# Surrogate-model predictions for materials that may not exist

At the ML-r²SCAN level, orthorhombic SbZn₂IrO₈ in Cmmm shows a longitudinal sound velocity vL of 5.94 km s⁻¹. According to ML-r²SCAN and r²SCAN+rVV10, monoclinic Bi₂Te₂S in P2₁/m has an αel of 35.0 Å³ per formula unit.